Estimates, from a fitted model

Table. ML-estimated volume per atom [Å³/atom].
AsCCl2F5OS2 18.59
Ta0.97Hf0.03C 11.04
Hf0.75Zr0.25Ge 18.26
MgB6H14 9.04
Re2LaGe2 (space group Imma, no. 74) 18.91
GeH6O5BrCl3 14.25
CoLa2Si3 20.7
Sb2S2O2F11 16.37
Ge7Na5NO5Ba 18.73
DyGe2Rh 18.41
PrAsO2 17.33
Ba2GdB2FO6 14.29
ErH2O10Rb3Si3 14.70
HfB6 8.95
Li2MnO8SrV2 12.12
MnO6Rb5 20.2